Machine-learning estimates, not calculations

With estimated HSE06 hybrid DFT, we obtain for F on O's site next to interstitial Be in monoclinic HfO2 (P21/c) a binding energy E_b (energy cost of separating the pair) for n-type limit, E_F = E_c of 0.99 eV.